| formula | space group | system | functional | remark | result |
|---|---|---|---|---|---|
| SrRuO3 | P21/m, monoclinic | Ru on the Sr site, in the growth environment that most promotes this defect | ML-r2SCAN with HSE06 band edges | further charges may be stable | formation energy for E_F in the middle of the band gap 2.41 eV |
| BaSr2AlO4F | I4/mcm, tetragonal | N replacing O, in the growth environment that most promotes this defect | ML-r2SCAN with HSE06 band edges | further charges may be stable | formation energy for E_F in the middle of the band gap 1.16 eV |
| Zn2TeSe4 | I4/m, tetragonal | P replacing Te | an ML model of the study of a defect (r2SCAN+rVV10, against HSE06's band edges) | further charges may be stable | E_form (mid-gap Fermi level, growth conditions favoring the defect) 0.86 eV |
| NiTaVO6 | C2/m, monoclinic | Ni on the vanadium site, in the growth environment that most promotes this defect | ML-r2SCAN with HSE06 band edges | further charges may be stable | formation energy for E_F in the middle of the band gap 3.35 eV |
| Ag2NaY2(AsO4)3 | I41/acd, tetragonal | Ba replacing Y | an ML model of the study of a defect (r2SCAN, against HSE06's band edges, with one trapped carrier's self-interaction removed) | further charges may be stable | E_form (mid-gap Fermi level, growth conditions favoring the defect) 1.09 eV |
| SrZnGe2As4 | I-4, tetragonal | Sr vacancy, in the growth environment that most promotes this defect | ML-r2SCAN with HSE06 band edges | further charges may be stable | formation energy for E_F in the middle of the band gap 0.50 eV |
| Y6MnGe2S14 | P3, trigonal | Ge on the Mn site, in the growth environment that most promotes this defect | ML-r2SCAN with HSE06 band edges | further charges may be stable | formation energy for E_F in the middle of the band gap 0.69 eV |
| Ra3MgO4 | Cmmm | interstitial Mg, in the growth that favours it most | ML-r2SCAN with HSE06 band edges | further charges may be stable | formation energy for E_F in the middle of the band gap -0.28 eV |